These calculated values have been blurred a little, so none is exact

wurtzite GaN, Ge_Ga substitution next to Ge replacing a Ga atom by approximate HSE06 -> binding energy (positive if they attract) (Ge_Ga(+1) + Ge_Ga(+1) → Ge_Ga–Ge_Ga(+2)) -0.83 eV